Cr3Ga7O13I (F-43c, No. 219) was studied in ML-hybrid DFT (HSE06), where its estimated band gap equals 2.52 eV.
Within ML-r²SCAN with HSE06 band edges, TiTe/6H-SiC (0001) (remark: this method failed a lab check) is found to have an electron barrier of 0.52 eV.
Cu8Ti15GeS40 (P1, No. 1) was studied in ML-hybrid DFT (HSE06), where its energy of formation equals -1.10 eV/atom.
Within ML-DFT (r2SCAN), Mg8Al16Ge8PN31 (Cm, No. 8) is found to have a mean electron mass of 0.32 m_e.
the francium potassium iron fluoride Fr2KFeF6 (I4/mmm, No. 139) was studied in ML-hybrid DFT (HSE06), where its estimated band gap equals 4.89 eV.
the Mg-Ga-Sn compound Mg15Ga4Sn (P4/mmm, No. 123) was studied in ML-DFT (r2SCAN), where its plasma frequency equals 6.86 eV.
Vac(Ag)^0 in strontium silver hafnium sulfide SrAg2HfS4 (P3221, No. 154) (Ag-rich regime) was studied in ML-DFT (r2SCAN), where its defect formation energy equals 0.63 eV.
Within ML-DFT (r2SCAN), the Ba-La-Pd-In compound BaLaPd4In2 (Amm2, No. 38) is found to have an estimated band gap of 0.00 eV.